Neural-network predictions for real and hypothetical materials:

Crystal	Space group	Case	Functional	Surface energy [J/m²]
Ag2Co2HfSe4	C2/m, No. 12	(31-1) facet	ML-DFT (r2SCAN)	0.35
Co4Ga3Mn	R-3m, No. 166	(10-11) facet	ML-DFT (r2SCAN)	2.02
Be2InLiTe4	I-4, No. 82	(100) facet	ML-DFT (r2SCAN)	0.50
O4PdW	P2/m, No. 10	(10-2) facet	ML-DFT (r2SCAN)	0.48
CuF2	P-3m1, No. 164	(01-11) facet	ML-r2SCAN+D4	0.37
Bi3Si	P6_3cm, No. 185	(11-20) facet	ML-DFT (r2SCAN)	0.27
BSiTi	Cmcm, No. 63	(041) facet	ML-DFT (r2SCAN)	1.77
Dy6NiH2O11	P212121	(111) surface	ML-r2SCAN+rVV10	1.31